Rough figures, taken from calculations and perturbed at random.

At the approximate DFT (r2SCAN) level, the unrelaxed Wad for a crystalline Mo3Ta/a-ZrO2 stack, with 7 O/nm² at the interface (remark: a learned potential made the glass) is 3.3 J/m².
For a system consisting of an As-on-Ge substitution neighboring an As-on-Ge substitution in rutile germania, the approximate PBE0 complex binding energy (> 0 is attractive) for (As_Ge–As_Ge)⁰ formed from As_Ge⁻¹ + As_Ge⁺¹ is 0.5 eV.
As for an O-on-As substitution neighboring an Al vacancy in aluminum arsenide (remark: v_Al can rearrange into a lower defect), the complex binding energy (> 0 is attractive) for neutral defects with approximate hybrid DFT (HSE06) comes out at 2.92 eV.
Evaluating the conduction-band offset (Ba2Bi2O5 minus SiSe2) for P21/c Ba2Bi2O5(100) on Ibam SiSe2(110) with approximate r²SCAN+rVV10 with HSE06 band edges gives 0.70 eV.
In the case of Hf hopping between interstitial positions in rutile germania (P42/mnm, #136, 2+ charge state) (remark: At the lowest form or the saddle a carrier is only weakly bound, and spreads over much of the supercell), the migration energy barrier Em parallel to the (0 0 1) plane from approximate hybrid DFT (HSE06) is about 3.1 eV.
Applied to a C-on-Al substitution neighboring a Ge-on-Al substitution in alpha-aluminum oxide (R-3c, #167) (remark: C_Al–Ge_Al(-4) can rearrange into a lower defect; C_Al–Ge_Al(-4) has rearranged away from the named sites; the host may rearrange around C_Al–Ge_Al(-4); C_Al–Ge_Al(-4) may not be converged), approximate hybrid DFT (HSE06) gives the metastable (-4/-5) level's depth below the conduction band minimum as 0.17 eV.
For a S-on-C substitution neighboring the C self-interstitial in 4H-silicon carbide (remark: S_C–C_i(0) has rearranged away from the named sites), the (+1/0) level's depth below the conduction band minimum expected from approximate hybrid DFT (HSE06) is about 1.40 eV.
